Sr-celsian (strontium aluminosilicate) in C2/c was studied in ML-r2SCAN+rVV10, where its shear modulus G equals 34 GPa.
Within ML-DFT-r2SCAN, amorphous Ge94Mg6 oxide (remark: a learned potential made the glass) is found to have an energy of formation of -2.1 eV atom⁻¹.
Zr3SnO8 in P2 was studied in ML-DFT-HSE06, where its electronic dielectric constant equals 4.2.
A (111) slab of HgGa2O4 in Fd-3m was studied in ML-DFT-r2SCAN, where its valence band maximum below the vacuum level equals 5.7 eV.
O vacancy in Hf7SnO16 in P1 was studied in ML-r2SCAN with HSE06 band edges (remark: further charges may be stable), where its (1+/0) defect level above the top of the valence band equals 3.0 eV.
GeSi8C9 in P3m1 was studied in ML-DFT-HSE06, where its predicted band gap E_g equals 2.7 eV.
Within ML-r2SCAN+rVV10, Nb3Br8 in bilayer form (remark: this method failed a lab check) is found to have an ideal work of separation of 0.24 J m⁻².
A neutral oxygen vacancy in ScIrO4 in P2/c (O-rich) was studied in ML-DFT-r2SCAN, where its formation enthalpy equals 3.0 eV.
Within ML-DFT-r2SCAN, W2Cr2N3 in C2/m is found to have an incompressibility of 254 GPa.
Selenium on the nitrogen site in Gd4N2Se3 in C2/c was studied in ML-r2SCAN+rVV10 with HSE06 band edges (remark: further charges may be stable), where its (1+/0) defect level above the top of the valence band equals 2.4 eV.
Within ML-r2SCAN+rVV10, FeSe2 in bilayer form (remark: this method failed a lab check) is found to have an ideal work of separation of 0.42 J m⁻².
SrSmMnO4 in I4mm was studied in ML-r2SCAN+U (remark: without LO-TO splitting), where its highest optical phonon frequency at Γ equals 590 cm^-1.
Within ML-r2SCAN+rVV10 with HSE06 band edges, tellurium on the antimony site in trirubidium antimonide in P6_3/mmc (remark: further charges may be stable) is found to have a (1+/0) defect level above the top of the valence band of 0.6 eV.
Sc5CAs3 in P6_3/mcm was studied in ML-DFT-r2SCAN, where its predicted band gap E_g equals 0.0 eV.
InGaF4 in C2/c was studied in ML-DFT-r2SCAN, where its ε_s equals 23.
Within ML-r2SCAN+rVV10 with HSE06 band edges, Ni(111)/LiYF4(112) (scheelite structure) is found to have a Schottky barrier to the conduction band of 4.2 eV.
Within ML-r2SCAN+rVV10 with HSE06 band edges, R-3m KNdS2(0001) on Pm-3m BaSiO3(100), fit 2 (remark: 4f levels left out) is found to have a VBM of the film relative to the substrate of 2.5 eV.
TiN(001) on Si2N2O(010) (sinoite structure) was studied in ML-r2SCAN+rVV10 (remark: this method failed a lab check), where its work of separation W_sep equals 1.8 J m⁻².
Within ML-DFT-r2SCAN, CeTh3O8 in C2/m (remark: without LO-TO splitting) is found to have a highest optical phonon frequency at Γ of 571 cm^-1.
Within ML-r2SCAN+rVV10 with HSE06 band edges, ML phosphorene on a Sn(101) electrode (remark: this method failed a lab check) is found to have a Schottky barrier to the conduction band of 0.5 eV.
amorphous Si82Al18 oxynitride with 59% N was studied in ML-r2SCAN+rVV10 (remark: a learned potential made the glass), where its formation energy E_f equals -1.8 eV atom⁻¹.
SrTi2O5 in P-1 was studied in ML-DFT-r2SCAN, where its formation energy from the elements equals -3.4 eV atom⁻¹.
Interstitial hydrogen in Lu2Zr4O11 in C2/c was studied in ML-r2SCAN with HSE06 band edges (remark: further charges may be stable), where its (1+/0) defect level above the top of the valence band equals 4.1 eV.
MoCrC2 in P6_3/mmc was studied in ML-DFT-r2SCAN, where its shear modulus G equals 180 GPa.
amorphous Cu43Sc40Si17 oxynitride with 50% N was studied in ML-DFT-r2SCAN (remark: a learned potential made the glass), where its static dielectric constant ε_0 equals 18.
Eu3Ga4Ta6O24 in P-1 was studied in ML-r2SCAN+U and HSE06, where its electronic dielectric constant equals 4.4.
Within ML-r2SCAN+rVV10 with HSE06 band edges, FeAl3Si2(001)/Cu2CdGeTe4(110) (remark: this method failed a lab check) is found to have a Schottky barrier to the conduction band of 0.2 eV.
Y3Ta6N13 in Pnn2 was studied in ML-DFT-HSE06, where its formation energy from the elements equals -1.3 eV atom⁻¹.
amorphous Ca59Mg32Pd9 was studied in ML-DFT-r2SCAN (remark: a learned potential made the glass), where its formation energy E_f equals -0.1 eV atom⁻¹.
Ca4NiSbPt in R3m was studied in ML-r2SCAN+rVV10, where its incompressibility equals 43 GPa.
Within ML-r2SCAN+rVV10, Cu(111)/Ti-terminated Ti2AlC(0001) (211 MAX structure) (remark: this method failed a lab check) is found to have a work of separation W_sep of 4.3 J m⁻².
Within ML-DFT-r2SCAN, a (100) slab of silicon ditelluride in I-42d is found to have a surface formation energy of 0.4 J m⁻².